Estimates from a network trained on simulations for possibly hypothetical materials (not first-principles results).

The (001) surface of Th4SiS3 (P41212) was studied in ML-RPBE, where its H adsorption energy (RPBE) equals -0.18 eV.

the (001) NiPd2Zn surface (#139) was studied in an ML model of the study of adsorption in HSE06+D4 (starting from r2SCAN+rVV10's structures), where its CO adsorption energy (HSE06+D4) equals -1.54 eV.

Within an ML model of the study of adsorption in HSE06+D4 (starting from r2SCAN's structures), the (011) surface of IrAs (Pnma) is found to have a HSE06-D4 E_ad of F of 0.09 eV.

Within an ML model of the study of adsorption in HSE06+D4 (starting from r2SCAN's structures), the (0001) CaMg2Sb2 surface (#164) is found to have a HSE06-D4 E_ad of S of -0.32 eV.

Within ML-RPBE, the (01-13) La3In2Sn surface (#164) is found to have a C adsorption energy (RPBE) of 2.55 eV.

the (110) InGa2As3 surface (#36) was studied in an ML model of the study of adsorption in HSE06+D4 (starting from r2SCAN+rVV10's structures), where its HSE06-D4 E_ad of O equals 1.26 eV.

Within ML-RPBE, the (001) Pr6In4Si6C2S23 surface (#2) is found to have an O adsorption energy (RPBE) of 1.19 eV.

Within ML-RPBE, the (100) CaCo4Ga2 surface (#140) is found to have an O adsorption energy (RPBE) of -1.10 eV.

Within ML-RPBE, the (10-10) V2PdO surface (#194) is found to have an O adsorption energy (RPBE) of -1.59 eV.

Within ML-r²SCAN, the (31-2) Ca2FeHf3N6 surface (#10) is found to have a r2SCAN E_ad(OH) of -1.11 eV.

Within an ML model of the study of adsorption in HSE06 (starting from r2SCAN's structures), the (10-10) Ta2C2Te surface (#194) is found to have a HSE06 ΔE_ads(F) of -1.08 eV.

Within ML-RPBE, the (102) In6SnBi surface (#123) is found to have an E_ads of OH (RPBE) of 0.22 eV.

Within ML-r²SCAN, the (102) surface of Al6Cr2Ru4C9 (I-42m) is found to have a meta-GGA (r2SCAN) adsorption energy for *F of -1.91 eV.

the (20-1) PrCu2Ga2 surface (#12) was studied in ML-RPBE, where its S adsorption energy (RPBE) equals -1.94 eV.

Within an ML model of the study of adsorption in HSE06+D4 (starting from r2SCAN's structures), the (0001) surface of TlTa8C4S8 (R-3m) is found to have a CH3 adsorption energy (HSE06+D4) of 1.31 eV.

Within ML-r²SCAN, the (0001) In3PdPt8 surface (#160) is found to have a meta-GGA (r2SCAN) adsorption energy for *O of 1.42 eV.